Estimated by a model fitted to DFT

| formula | space group | system | theory | remark | result |
|---|---|---|---|---|---|
| α-Al2O3 | R-3c | N on O's site next to Na on Al's site | ML-predicted HSE06 | - | binding energy (positive if they attract) (between neutral defects) 2.51 eV |
| 4H-SiC | P63mc | vanadium (V, which isn't a vacancy) on C's site next to interstitial vanadium (V, which isn't a vacancy) | ML-estimated HSE06 hybrid DFT | - | binding energy (positive if they attract) (vanadium_C(+1) + vanadium_i(+1) → vanadium_C–vanadium_i(+2)) 0.89 eV |
| rutile SnO2 | P42/mnm | Mg_Sn-Zn_Sn pair | ML-estimated HSE06 | shallow levels aren't counted | ε(-1/-2) above the valence band maximum 1.53 eV |